Surrogate-model predictions for possibly hypothetical materials (not calculations).

Fe₂NdO₄Br (space group P4/mmm, no. 123) was studied in ML-DFT-r2SCAN, where its static permittivity equals 21.2.
Within ML-optB86b-vdW, Ca₂Ge₅S₉ (space group P1̄, no. 2) is found to have an energy of formation of -0.79 eV per atom.